crystal; symmetry; system; functional; remark; result
H6C8SNO; P31; -; ML-r2SCAN meta-GGA; -; predicted band-gap energy 2.53 eV
Ca6Pd5Zn; Immm; Pd and Ca on each other's sites, charge: 0; ML-r2SCAN meta-GGA; -; swap energy ΔE_swap for two nearby atoms 2.10 eV
Sr0.5Pb0.5Hf0.5Ge0.5O3/AgNbO3 heterojunction grown on SrZrO3(001); -; -; an ML model of a dielectric-dependent hybrid + spin-orbit coupling; this method failed a lab check; conduction band offset ΔEc (positive if lower in the first layer) -1.99 eV
Ir (iridium); Fm-3m, no. 225; single iron impurity atom; ML-r2SCAN meta-GGA; -; enthalpy of dissolution of the solute from its elemental form -0.38 eV